Surrogate-model predictions for real and hypothetical materials (not calculations)

According to ML-HSE06 with spin–orbit coupling, the Mg0.375Hg0.625Te/Mg0.5Cd0.5Te interface grown on CdTe(110) (remark: this method failed a lab check) has a conduction band offset (second layer relative to the first layer) of 0.90 eV.
According to ML-HSE06 with spin–orbit coupling, the Ga0.4375In0.5625As/GaSb0.1875As0.8125 interface grown on InP(001) (remark: this method failed a lab check) has a conduction band offset (second layer relative to the first layer) of 0.25 eV.
According to ML-HSE06 with spin–orbit coupling, the In0.5625Ga0.4375As0.125P0.875/Ga0.625Al0.375As interface grown on GaAs(001) (remark: this method failed a lab check) has a conduction band offset (second layer relative to the first layer) of 0.28 eV.
At the ML-HSE06 with spin–orbit coupling level, the GaAs/In0.1875Al0.625Ga0.1875P interface grown on GaAs(001) (remark: this method failed a lab check) shows a conduction band offset (second layer relative to the first layer) of -0.06 eV.
According to ML-HSE06 with spin–orbit coupling, the AlP0.25As0.75/Al0.25Ga0.75As0.375P0.625 interface grown on GaAs(110) (remark: this method failed a lab check) has a conduction band offset (second layer relative to the first layer) of 0.22 eV.
According to ML-HSE06 with spin–orbit coupling, the Ge0.25Si0.75/GaSb0.625As0.375 interface grown on Si0.34375Ge0.65625(001) (remark: this method failed a lab check) has a conduction band offset (second layer relative to the first layer) of 0.51 eV.
According to ML-HSE06 with spin–orbit coupling, the In0.0625Al0.6875Ga0.25As0.75Sb0.25/In0.625Al0.375As0.6875P0.3125 interface grown on InP(001) (remark: this method failed a lab check) has a conduction band offset (second layer relative to the first layer) of -0.41 eV.
At the ML-HSE06 with spin–orbit coupling level, the AlSb0.1875As0.8125/GaP interface grown on GaAs(001) (remark: this method failed a lab check) shows a conduction band offset (second layer relative to the first layer) of -0.01 eV.